Estimates from a network trained on simulations for real and hypothetical materials

ML-DFT (r2SCAN) run on AlGe₂RuY₂ (Cmme, No. 67) finished: enthalpy of formation = -0.82 eV atom⁻¹